{"formula": "monoclinic Cs2Na2RhO4", "sg": "C2/m", "xc": "ML-HSE06 hybrid DFT", "predicted E_gap [eV]": 2.10}
{"formula": "CaAgSb", "sg": "P3221", "xc": "ML-HSE06 hybrid DFT", "predicted E_gap [eV]": 0.51}
{"formula": "orthorhombic Nb2Ni2Ga2Ge7", "sg": "Imm2", "xc": "ML-HSE06 hybrid DFT", "predicted E_gap [eV]": 0.00}
{"formula": "orthorhombic K3Ba6Ca2IN8", "sg": "Pna21", "xc": "ML-HSE06 hybrid DFT", "predicted E_gap [eV]": 1.24}
{"formula": "monoclinic Zn2SeO5", "sg": "C2/c", "xc": "ML-HSE06 hybrid DFT", "predicted E_gap [eV]": 3.07}
{"formula": "cubic Ga7P5Se3", "sg": "P213", "xc": "ML-HSE06 hybrid DFT", "predicted E_gap [eV]": 2.11}
{"formula": "BaYMgAsO6", "sg": "P-1", "xc": "ML-HSE06 hybrid DFT", "predicted E_gap [eV]": 5.13}
{"formula": "tetragonal Cs2TlZrSeF5", "sg": "I4mm", "xc": "ML-HSE06 hybrid DFT", "predicted E_gap [eV]": 3.82}
{"formula": "monoclinic Ge2P4Se2S", "sg": "P2", "xc": "ML-HSE06 hybrid DFT", "predicted E_gap [eV]": 1.74}
{"formula": "AlFeAs2O8", "sg": "P-42c", "xc": "ML-HSE06 hybrid DFT", "predicted E_gap [eV]": 3.84}
{"formula": "cubic K2TlSb", "sg": "Fm-3m", "xc": "ML-HSE06 hybrid DFT", "predicted E_gap [eV]": 1.07}
{"formula": "tetragonal Li2GaBO4", "sg": "I-4", "xc": "ML-HSE06 hybrid DFT", "predicted E_gap [eV]": 6.61}
{"formula": "cubic Rb3CrH6", "sg": "Fm-3m", "xc": "ML-DD-r²SCANH with spin-orbit coupling", "predicted E_gap [eV]": 6.07}
{"formula": "orthorhombic LiBaMgAsTe", "sg": "Pnma", "xc": "ML-HSE06+D3", "predicted E_gap [eV]": 1.83}
{"formula": "RbLi(NH2)2", "sg": "Pm", "xc": "ML-HSE06 hybrid DFT", "predicted E_gap [eV]": 3.80}
{"formula": "monoclinic Sr6CoRu2O12", "sg": "C2/m", "xc": "ML-HSE06 hybrid DFT", "predicted E_gap [eV]": 1.32}
{"formula": "orthorhombic Ca3Ti7VCoO21", "sg": "F222", "xc": "ML-HSE06 hybrid DFT", "predicted E_gap [eV]": 3.34}
{"formula": "MgNbIr2Sb2", "sg": "Pmn21", "xc": "ML-HSE06 hybrid DFT", "predicted E_gap [eV]": 0.00}
{"formula": "tetragonal Cu2MgMnS4", "sg": "I-42m", "xc": "ML-HSE06 hybrid DFT", "predicted E_gap [eV]": 0.00}
{"formula": "trigonal Ti3Fe3Re2Sb3O25", "sg": "P-3m1", "xc": "ML-HSE06 hybrid DFT", "predicted E_gap [eV]": 3.18}
{"formula": "double perovskite La2ZnPtO6", "xc": "ML-HSE06 hybrid DFT", "predicted E_gap [eV]": 3.33}
{"formula": "trigonal Sr4Mg2In6Se12S3", "sg": "P-3m1", "xc": "ML-HSE06 hybrid DFT", "predicted E_gap [eV]": 1.24}
{"formula": "triclinic Mg9Te13O6F36", "sg": "P1", "xc": "ML-HSE06 hybrid DFT", "predicted E_gap [eV]": 1.30}
{"formula": "cubic Sr7Bi4Se12S", "sg": "Pm-3m", "xc": "ML-GW (G₀W₀@r²SCAN)", "predicted E_gap [eV]": 1.20}